| Formula | Space group | Theory | α_dir(589 nm) [per μm] |
|---|---|---|---|
| Rb3Ge3H2I4Cl3 | Cm | ML-r2SCAN+rVV10 shifted to the HSE06 gap | 3 |
| La4Mg3In3GaSe11 | #63 | ML-r2SCAN+rVV10 shifted to the HSE06 gap | 2 |
| CsAg3S2 | Cm | ML-r2SCAN shifted to the HSE06 gap | 2 |
| Ca2ZrSiO6 | P21/c | ML-r2SCAN shifted to the HSE06 gap | 0 |
| sodium hexafluoroniobate | #225 | ML-r2SCAN shifted to the HSE06 gap | 0 |
| Cu2OsO2F4 | #12 | ML-r2SCAN shifted to the HSE06 gap | 1 |
| antimony trisulfide | #147 | ML-r2SCAN shifted to the HSE06 gap | 0 |
| RaTeO3 | P21/m | ML-r2SCAN shifted to the HSE06 gap | 0 |
| AcCrO4Cl | #12 | ML-r2SCAN shifted to the HSE06 gap | 0 |
| Sb7O5F11 | C2 | ML-r2SCAN shifted to the HSE06 gap | 0 |
| KPaOTe2 | P4/mmm | ML-r2SCAN shifted to the HSE06 gap | 23 |
| BaB6H16C18Se3 | #16 | ML-r2SCAN+rVV10 shifted to the HSE06 gap | 0 |
| BaVF6 | Fm-3m | ML-r2SCAN+U shifted to the HSE06 gap | 0 |
| SnMnF6 | #225 | ML-r2SCAN+U shifted to the HSE06 gap | 0 |
| SrPu(AsO4)2 | #12 | ML-r2SCAN shifted to the HSE06 gap | 0 |
| C24H16O4 | #5 | ML-r2SCAN+rVV10 shifted to the HSE06 gap | 0 |